Q: What does ML-r²SCAN+rVV10 with HSE06 band edges give for F on Se's site in Ga2Se3 (Cc) (in the growth that favours it most) (remark: further charges may be stable)?
A: The formation energy E_f of the defect with charge +1 for a Fermi level at the top of the valence band is 0.05 eV.

Q: What does ML-r²SCAN with HSE06 band edges give for the Ta(Mg) defect in Mg₂Ta₂O₅ (P-1, #2) (under the most favorable growth conditions for the defect) (remark: further charges may be stable)?
A: The formation energy E_f of the defect with charge +1 for a Fermi level at the top of the valence band is 1.12 eV.

Task: estimate the ML-r²SCAN with HSE06 band edges result for the Si(Ga) defect in Cs₃In₅Ga₄ (I-4m2, #119) (under the most favorable growth conditions for the defect) (remark: further charges may be stable).
Answer: formation energy E_f of the defect with charge +1 for a Fermi level at the top of the valence band 0.41 eV

Q: What does ML-r²SCAN with HSE06 band edges give for the C(O) defect in ScNbO₄ (P2/c, #13) (under the most favorable growth conditions for the defect) (remark: further charges may be stable)?
A: The formation energy E_f of the defect with charge +1 for a Fermi level at the top of the valence band is 1.52 eV.